Machine-learning estimates, not calculations

crystal  method  remark  work of separation [J m⁻²]
R-3m As(0001) on R-3m PtCoO2(0001)  estimated r2SCAN+rVV10  -  3.53
AlTi4N3(0001) [P6_3/mmc]/Zr3GeO8(103) [I-42m] interface  estimated r2SCAN+rVV10  this method failed a lab check: work of separation  3.97
LaGa2(10-12) [P6/mmm]/MgO(100) [Fm-3m] interface  estimated r2SCAN+rVV10  this method failed a lab check: work of separation  0.83
P63/mmc Tc(10-11) on Pnma YCuS2(101)  estimated r2SCAN+rVV10  this method failed a lab check: work of separation  2.02